Machine-learning estimates, not calculations

At the surrogate HSE level, a potassium interstitial defect next to niobium incorporated on the hafnium sublattice in m-hafnium oxide shows a binding energy (positive if they attract) (Fermi level at mid-gap) of -0.06 eV.
At the ML-estimated HSE level, the silicon self-interstitial next to a substitutional palladium impurity in diamond cubic silicon in Fd-3m shows a binding energy (positive if they attract) (between neutral defects) of 2.47 eV.
At the estimated HSE level, C on Si's site next to interstitial Li in 3C-SiC in F-43m shows a binding energy (positive if they attract) (C_Si(0) + Li_i(+1) → C_Si–Li_i(+1)) of 0.37 eV.